# Predictions of a model fitted to DFT for materials that may not exist

orthorhombic Cd2GeSe4 in Pnma, antimony-for-germanium substitution by ML-HSE (remark: further charges may be stable) → transition level above valence band (+1/0) 1.2 eV
YPd3P in P4/nmm, (201) surface by ML-RPBE → adsorption energy of S by RPBE -1.6 eV
cubic Zn31NiO32 in Pm-3m by ML-r2SCAN+U and HSE06 → electronic permittivity 4.4
O impurity in Au at T = 800 K by ML-r²SCAN → free energy of segregation to grain boundaries -0.3 eV
triclinic Cu16Zn7MnGe8Se24S8 in P1 by ML-HSE → estimated band gap 1.2 eV
hexagonal K3P(10-10) on a tetragonal CuInS2(101) substrate, coincidence cell 2 by ML-r2SCAN+rVV10 with HSE06 band edges → valence offset (film less substrate) 0.8 eV
K3Fe6OF15 in P63/mmc by ML-r2SCAN+U → estimated band gap 0.7 eV
CdS(0001) with a VZn3 overlayer by ML-r2SCAN with HSE06 band edges (remark: this method failed a lab check) → electron barrier 0.1 eV
amorphous Ti₀.₄₇Si₀.₄₃Nb₀.₁O₂.₀₅ by ML-r2SCAN with HSE06's shift (remark: a learned potential made the glass; this method failed a lab check) → estimated Tauc gap 4.4 eV
cubic TbHg(110)/orthorhombic Sb2S3(100) interface, coincidence cell 2 by ML-r2SCAN+rVV10 with HSE06 band edges (remark: this method failed a lab check; 4f levels left out) → electron barrier 0.4 eV
Zn2Ga2Cu3Ag in P3m1 by ML-r²SCAN → estimated band gap 0.0 eV
YGa7P8 in Cm, interstitial H, in the growth that favours it most by ML-r2SCAN with HSE06 band edges (remark: further charges may be stable) → formation energy with Fermi level in mid gap 1.5 eV
rhombohedral ScPaSe4 in R-3m by ML-r2SCANh (remark: without LO-TO splitting) → highest zone-center phonon 237 cm-1
amorphous Si53B47 at 1.981 g/cm³ by ML-r2SCAN+rVV10 (remark: a learned potential made the glass) → formation energy 0.4 eV/atom
P63/mmc WS2(0001) on P42/mnm SnO2(101), fit 2 by ML-r2SCAN+rVV10 (remark: this method failed a lab check) → work of separation 0.4 J/m²
1L GaSe/Nb2CS2 interface by ML-r2SCAN+rVV10 with HSE06 band edges (remark: this method failed a lab check) → electron barrier 2.2 eV
SrCaTeS in P21 by ML-HSE → estimated band gap 2.6 eV
1L MoS2/Co(10-10) interface by ML-r2SCAN+rVV10 with HSE06 band edges (remark: this method failed a lab check) → electron barrier 0.7 eV
K5AtO6 in C2/m, (10-1) surface by ML-r2SCAN+D4 → ionization potential 3.9 eV
glassy (Na2O)0.57(Nb2O5)0.35(Al2O3)0.08 by ML-r2SCAN+rVV10 (remark: a learned potential made the glass) → density 3.6 g/cm³
1L BiOBr/Ti2CCl2 interface by ML-r2SCAN+rVV10 → unrelaxed work of separation 0.2 J/m²
orthorhombic Ta6NbRh in Amm2 by ML-r²SCAN → bulk modulus 216 GPa
HfCo2Si2 in P42/nmc, neutral Si vacancy, Si-rich by ML-r²SCAN → formation energy 3.1 eV
glassy AlO0.814N0.458 by ML-r²SCAN (remark: a learned potential made the glass) → estimated gap with tail states 2.9 eV
monoclinic ScMn7Zn28CuO37 in C2/c by ML-r2SCAN+U → formation energy -1.8 eV/atom
tetragonal Mg11InSn3Pd6Pt in P-4, neutral magnesium-site vacancy, under magnesium-rich conditions by ML-r²SCAN → formation energy 1.2 eV
orthorhombic WNi3Rh2 in Cmmm, (2 4 1)-oriented surface by ML-RPBE → adsorption energy of H by RPBE -0.6 eV
Si(111) with a ZrRuSi overlayer by ML-r2SCAN with HSE06 band edges (remark: this method failed a lab check) → electron barrier 0.3 eV
trigonal MgZrO3 in P-31m, (0001)-oriented surface, from the bulk band edges by ML-HSE → ionization potential 6.9 eV
SrGe2O5 in Cmce, Ge vacancy by ML-r2SCAN with HSE06 band edges (remark: further charges may be stable) → transition level above valence band (0/-1) 2.2 eV
rhombohedral ThOS in R3m, (11-20)-oriented surface by ML-r2SCAN+rVV10 → ionization potential 5.1 eV
rhombohedral Ti6Al2AgB6Ru15 in R3 by ML-r²SCAN → estimated band gap 0.0 eV